LaPtCu11 [C2/m]
functional: ML-r2SCAN
cohesive energy Ec: 4.16 eV per atom

cubic RbSrYWO6 [F-43m]
functional: ML-r2SCAN
cohesive energy Ec: 6.11 eV per atom

TiIn4Cu [C2/m]
functional: ML-r2SCAN
cohesive energy Ec: 3.13 eV per atom

triclinic Cs8H8BrN3Se [P-1]
functional: ML-r2SCAN+rVV10
cohesive energy Ec: 2.76 eV per atom

CuNiS2 [I-42m]
functional: ML-r2SCAN
cohesive energy Ec: 3.93 eV per atom

orthorhombic CaRh2PdP [Imma]
functional: ML-r2SCAN
cohesive energy Ec: 4.87 eV per atom

monoclinic RbLiHfS3 [C2/c]
functional: ML-r2SCAN+rVV10
cohesive energy Ec: 4.78 eV per atom

OScIrP2 [I-4m2]
functional: ML-r2SCAN
cohesive energy Ec: 5.73 eV per atom